## SrNbBi2 (No. 166)
ML-r2SCAN+rVV10 results
Debye temperature: 190 K

## YCoRhAg (No. 142)
ML-DFT-r2SCAN results
Debye temperature: 286 K

## PtAuHg2 (No. 6)
ML-DFT-r2SCAN results
Debye temperature: 135 K

## BaMgCu2Ge2 (No. 164)
ML-DFT-r2SCAN results
Debye temperature: 320 K